Estimated by a model fitted to DFT

sapphire (Al2O3), C_i interstitial beside Fe on the Al site by ML-predicted HSE06 (remark: shallow levels aren't counted) -> 0/-1 level relative to the VBM 4.32 eV
zinc-blende GaAs (space group F-43m), Ta_Ga-Li_i pair by surrogate HSE06 (remark: shallow levels aren't counted) -> +3/+2 level, VBM-referenced 0.3 eV
fluorite CaF2, Sn at a Ca site paired with an extra, interstitial Co atom by surrogate HSE06 (remark: shallow levels aren't counted) -> thermodynamic charge transition level (+3/+1) from the valence band 4.71 eV
monoclinic ZrO2 (space group P21/c), Li_Zr-Y_Zr complex by ML-predicted HSE06 (remark: shallow levels aren't counted) -> location of ε(-2/-4) above the valence band edge 2.06 eV
β-Ga2O3, Sr on Ga's site next to interstitial Li by ML-predicted HSE06 (remark: shallow levels aren't counted) -> transition level for +1/0 relative to the VBM 0.62 eV
crystalline InGaZnO4, with Ga and Zn ordered in rows, Zn on Ga's site next to a vacancy of Zn by ML-estimated HSE06 (remark: shallow levels aren't counted) -> +1/0 charge-state transition energy above the VBM 0.76 eV
molybdenite (MoS2) (space group P6_3/mmc), chlorine dopant on a sulfur site complexed with the vanadium interstitial by ML-DFT-HSE06 (remark: shallow levels aren't counted) -> (2+/+) defect level above the top of the valence band 0.57 eV
hexagonal La2O3 (space group P-3m1), first-neighbour pair formed by K at an interstitial site and an interstitial Li atom by ML-predicted HSE06 (remark: shallow levels aren't counted) -> transition level above valence band (+2/0) 4.88 eV
wurtzite AlN, complex of a Si atom occupying an Al site and a Co atom at an interstitial site by ML-estimated HSE06 (remark: shallow levels aren't counted) -> position of the +3/+2 level above the VBM 1 eV
zircon-type HfSiO4, extra Be atom between lattice sites adjacent to a single W atom replacing Si by ML-estimated HSE06 (remark: shallow levels aren't counted) -> transition level above valence band (+4/+3) 2.82 eV
litharge-type SnO, nearest-neighbour pair of the S_O substitutional defect and the Mn_i defect by ML-estimated HSE06 (remark: shallow levels aren't counted) -> transition level above valence band (+2/+1) 0.4 eV
monoclinic HfO2, Sc_Hf-Fe_i complex by estimated HSE06 (remark: shallow levels aren't counted) -> position of the -2/-3 level above the VBM 5.67 eV